Properties predicted by machine learning for real and hypothetical materials (not simulated directly)

Formula	Space group	Case	Method	Remark	Result
PdAsO4(10-1) slab	C2/c, no. 15	from the bulk band edges	ML-r2SCAN meta-GGA	-	ionization potential (IP) 7.55 eV
Pb7HfSn8Te16(111) slab	P1, no. 1	-	ML-r2SCAN meta-GGA	-	specific surface energy 0.21 J/m^2
Fe70Zr9P21 metallic glass (at.%)	-	-	ML-r2SCAN meta-GGA	a learned potential made the glass; the modulus is about 15% above a fully relaxed glass's	elastic modulus (E) 143 GPa
a-As11Sb20Te69 (at.%)	-	-	ML-HSE06 hybrid DFT	a learned potential made the glass	predicted gap without tail states 1.14 eV